formula & symmetry & case & method & remark & result \\
\hline
amorphous Nb2O5-TiO2-SiO2-BaO (molar ratio 29:40:16.8:14.2) & - & - & ML-r2SCAN+rVV10 & a learned potential made the glass & density 4.19 g/cm³ \\
Zn2GaMoO5 & No. 160 & paired Mo-on-Ga and Ga-on-Mo antisites, charge: 0 & ML-r2SCAN+U & - & energy to exchange two nearby atoms 0.22 eV \\
Ti3Cr4C7 & R-3m & - & ML-DFT-r2SCAN & - & plasma frequency 2.08 eV \\
TiSe2 & No. 140 & (211) surface plane & ML-r2SCAN+rVV10 & - & surface energy 0.44 J/m² \\
Y3PO3 & No. 12 & at 300 K & ML-DFT-r2SCAN & - & isotopically pure lattice thermal conductivity 3.4 W/(m K) \\
C10H12Y2O14 & No. 2 & - & ML-r2SCAN and r2SCAN+rVV10 & - & static dielectric constant 5.08 \\
CuV4N3 & No. 166 & Va_{N}⁰, N-rich & ML-DFT-r2SCAN & - & formation energy 2.03 eV \\
amorphous Al2O3-BaO-SiO2-SrO (molar ratio 33.3:34.7:24:8) & - & - & ML-DFT-r2SCAN & a learned potential made the glass & static dielectric constant 9.5 \\
amorphous Si44Y44Zr12 oxide & - & - & ML-DFT-r2SCAN & a learned potential made the glass & static dielectric constant 12.0 \\
Zr7NbPb7ClO23 & No. 156 & - & ML-DFT-r2SCAN & - & static dielectric constant 64.6 \\
BaAg2AlF8 & P-1 & - & ML-DFT-r2SCAN & - & electronic permittivity 4.42 \\
Ca2AlMoO5 & No. 46 & - & ML-r2SCAN+U and HSE06 & - & electronic permittivity 3.93 \\
KBe2AgGeB4S11 & Pc & (110) surface, from the bulk band edges & ML-DFT-HSE06 & - & ionization energy 6.32 eV \\
Y2OsH6 & No. 225 & - & ML-DFT-r2SCAN & - & mean lattice thermal conductivity with one isotope of each element at 300 K by the Boltzmann equation in r2SCAN 15.4 W/(m K) \\
Cs6TlGaSb4 & P21/m & - & ML-DFT-r2SCAN & - & estimated band gap 0.87 eV \\
amorphous ZrO2-GeO2-La2O3 (molar ratio 67.7:29.7:2.6) & - & - & ML-r2SCAN with HSE06's shift & a learned potential made the glass; this method failed a lab check & estimated Tauc gap 5.19 eV \\